Estimates from a network trained on simulations for real and hypothetical materials (not first-principles results).

crystal; space group; method; result
Ti3SiN; Cmcm; ML-r2SCAN; reflectance (650 nm) 51.4 %
PuOF3; Cm; ML-r²SCAN+U+rVV10; volume 14.2 Å³ per atom